Machine-learning estimates, not calculations

With ML-HSE06, we obtain for the Cu_Ga-La_Ga pair in wurtzite GaN (P63mc) a binding energy (positive if they attract) (between neutral defects) of 0.52 eV.
Calculations on the Ga_In-Te_P pair in zinc-blende InP with estimated HSE06 yield a neutral binding energy of 0.09 eV.